Surrogate-model predictions

With surrogate HSE06, we obtain for carbon on the nitrogen site adjacent to iron on the silicon site in β-Si3N4 an association energy (C_N⁰ + Fe_Si¹⁻ → (C_N–Fe_Si)¹⁻, energy released on pairing) of 0.54 eV.
With ML-HSE06, we obtain for phosphorus on the hafnium site adjacent to interstitial oxygen in o-HfO2 [No. 29] (remark: shallow levels aren't counted) a (1−/3−) thermodynamic transition level above the valence band edge of 4.5 eV.
Calculations on magnesium on the silicon site adjacent to an interstitial sodium atom in alpha-quartz SiO2 with estimated HSE06 yield an association energy (Mg_Si⁰ + Na_i¹⁺ → (Mg_Si–Na_i)¹⁺, energy released on pairing) of 0.99 eV.
With surrogate HSE06, we obtain for Y on Zn's site next to interstitial C in wurtzite ZnO [P63mc] an association energy (E_F at midgap, energy released on pairing) of -0.27 eV.
With estimated HSE06, we obtain for molybdenum on the gallium site adjacent to a gallium vacancy in beta-Ga2O3 (remark: shallow levels aren't counted) a (2+/1+) thermodynamic transition level above the valence band edge of 0.95 eV.
Calculations on gallium on the strontium site adjacent to indium on the strontium site in antiferrodistortive TiSrO3 with ML-HSE06 (remark: shallow levels aren't counted) yield a (2+/0) thermodynamic transition level above the valence band edge of 3.16 eV.
Calculations on Ag on Al's site next to interstitial Li in α-Al2O3 [R-3c] with ML-HSE06 yield an association energy (Ag_Al²⁻ + Li_i¹⁺ → (Ag_Al–Li_i)¹⁻, energy released on pairing) of 1.32 eV.
With ML-predicted HSE06, we obtain for a substitutional germanium atom adjacent to an interstitial manganese atom in diamond cubic Si [No. 227] an association energy (Ge_Si⁰ + Mn_i⁰ → (Ge_Si–Mn_i)⁰, energy released on pairing) of 0.02 eV.
With estimated HSE06, we obtain for phosphorus on the gallium site adjacent to a zinc-on-oxygen antisite in ZnGaInO4 [No. 10] (ordered alloy phase) (remark: shallow levels aren't counted) a (2+/1+) thermodynamic transition level above the valence band edge of 1.74 eV.
Calculations on chlorine on the nitrogen site adjacent to magnesium on the aluminum site in wurtzite AlN [No. 186] with ML-HSE06 yield an association energy (Cl_N¹⁺ + Mg_Al¹⁻ → (Cl_N–Mg_Al)⁰, energy released on pairing) of 1.04 eV.
Calculations on aluminum on the molybdenum site adjacent to selenium on the sulfur site in molybdenite (MoS2) [No. 194] with ML-estimated HSE06 yield an association energy (Al_Mo²⁻ + Se_S⁰ → (Al_Mo–Se_S)²⁻, energy released on pairing) of 0.03 eV.
Calculations on arsenic on the magnesium site adjacent to a magnesium vacancy in rocksalt MgO with estimated HSE06 (remark: shallow levels aren't counted) yield a (1+/0) thermodynamic transition level above the valence band edge of 2.98 eV.
Calculations on Ag on Si's site next to Hf on Si's site in Si2N2O [Cmc21] with estimated HSE06 yield an association energy (Ag_Si³⁻ + Hf_Si⁰ → (Ag_Si–Hf_Si)³⁻, energy released on pairing) of 0.33 eV.
With ML-r²SCAN, we obtain for interstitial carbon (C_i) diffusion in SnO2 [No. 136] (rutile, 2+ charge state) a migration barrier of 1.36 eV.
Calculations on a nitrogen vacancy adjacent to an interstitial nickel atom in wurtzite GaN [No. 186] with estimated HSE06 yield an association energy (E_F at the VBM, energy released on pairing) of -1.16 eV.
With surrogate HSE06, we obtain for Na on Zr's site next to a vacancy of Zr in HfZrO4 [Pc] (an ordered alloy) an association energy (Na_Zr³⁻ + V_Zr¹⁻ → (Na_Zr–V_Zr)⁴⁻, energy released on pairing) of 0.47 eV.
Calculations on Zr migration by the interstitial mechanism in SiC [P63mc] (4H, charge +1) with surrogate r²SCAN yield a migration barrier of 2.31 eV.
Calculations on Mg on Cu's site next to interstitial Co in Cu2O [Pn-3m] with ML-predicted HSE06 yield an association energy (E_F at midgap, energy released on pairing) of 0.04 eV.
Calculations on fluorine on the oxygen site adjacent to iodine on the oxygen site in monoclinic ZrO2 [No. 14] with ML-estimated HSE06 yield an association energy (F_O¹⁺ + I_O¹⁻ → (F_O–I_O)⁰, energy released on pairing) of 0.62 eV.
With ML-HSE06, we obtain for C on In's site next to a vacancy of In in bixbyite In2O3 [Ia-3] an association energy (C_In¹⁺ + V_In⁰ → (C_In–V_In)¹⁺, energy released on pairing) of 1.33 eV.
Calculations on interstitial antimony (Sb_i) diffusion in AlLaO3 [No. 167] (rhombohedral, 3+ charge state) with ML-estimated r²SCAN yield a migration barrier of 1.88 eV.
With ML-HSE06, we obtain for tin on the indium site adjacent to an interstitial carbon atom in zincblende InP an association energy (neutral defects, energy released on pairing) of 0.76 eV.
Calculations on manganese on the titanium site adjacent to an interstitial cobalt atom in anatase TiO2 [No. 141] with ML-HSE06 yield an association energy (Mn_Ti⁰ + Co_i³⁺ → (Mn_Ti–Co_i)³⁺, energy released on pairing) of 0.13 eV.
With ML-HSE06, we obtain for beryllium on the cerium site adjacent to scandium on the cerium site in ceria (CeO2) an association energy (neutral defects, energy released on pairing) of 0.89 eV.